Compound, Space group, Functional, Width of hyperbolic range [eV]
GaPd6Ni, "P4/mmm, no. 123", ML-r²SCAN, 0.000
ZnIn3Pd4, "P1, no. 1", ML-r²SCAN, 0.000
YCo2B6, P6/mmm, ML-r²SCAN, 0.000
CaPd2Mn, "P4/mmm, no. 123", ML-r²SCAN, 0.000
LaNiIrBi5, Imm2, ML-r²SCAN, 0.000
Zn4BaRh, "P4/mmm, no. 123", ML-r²SCAN, 0.000
Ag4Ba3Y, "P4/mmm, no. 123", ML-r²SCAN, 0.000
Sc4C2SbTe, "P-6m2, no. 187", ML-r²SCAN, 0.229
In2IrAu8, "Immm, no. 71", ML-r²SCAN, 0.000
Cu12YSrC8, "I4/mmm, no. 139", ML-r²SCAN, 0.000
In9ZnCa2, "P4/mmm, no. 123", ML-r²SCAN, 0.000
Ga2In5K, "Immm, no. 71", ML-r²SCAN, 0.000
SnGaCu2Te4, "Fmm2, no. 42", ML-r2SCAN+rVV10, 0.412
Cu4Rh2RuSr, "P2/m, no. 10", ML-r²SCAN, 0.000
Sm9Te5O5, "P4/n, no. 85", ML-r²SCAN, 0.289
Au5Zn4Al5Mg6Sr5, "C2/m, no. 12", ML-r²SCAN, 0.000
V4CaS8, "C2/m, no. 12", ML-r²SCAN, 0.034
Sr3Cu4Fe2, C2/m, ML-r²SCAN, 0.000
AgNiY, "I-4m2, no. 119", ML-r²SCAN, 0.000
La3Ir7Ge4, C2/m, ML-r²SCAN, 0.000
Ga9Ni2Ba, "P6/mmm, no. 191", ML-r²SCAN, 0.000
La2Ni3ScSn4, P-4m2, ML-r²SCAN, 0.000
Ni6VGe2O3, "R3m, no. 160", ML-r²SCAN, 0.000
ReY2N, "Cmcm, no. 63", ML-r²SCAN, 0.000